Machine-learning estimates, not calculations

Compound	Method	Remark	Ideal work of separation [J/m²]
Be (10-11) (P6₃/mmc)/PdTe₂ (0001) (P-3m1) interface	ML-predicted r²SCAN+rVV10	-	1.2
PtAs₂ (100) (Pa-3)/TiNiSn (110) (F-43m) interface	ML-predicted r²SCAN+rVV10	-	2.6
HfO₂ (11-1) (P2₁/c)/SrTe (100) (Fm-3m) interface	ML-predicted r²SCAN+rVV10	-	0.6
Be (0001)/MgGa₂O₄ (001) (spinel structure) interface	ML-predicted r²SCAN+rVV10	this method failed a lab check: a work of adhesion's change between two substrates	0.6